Properties predicted by machine learning for possibly hypothetical materials

CuSiP₂ (I4̄2d), (110) facet by an ML model of the study of adsorption in HSE06 (starting from r2SCAN's structures) => HSE06 adsorption energy of CO -0.5 eV